| Formula | Space group | Theory | Result |
|---|---|---|---|
| MgHfZn2 | P4/mmm, no. 123 | ML-r2SCAN | plasmonic quality −ε1/ε2 at 633 nm 0.06 |
| Ba2CeOF6 | Cc, no. 9 | ML-r2SCAN | vibrational free energy (200 K) 18.2 meV/atom |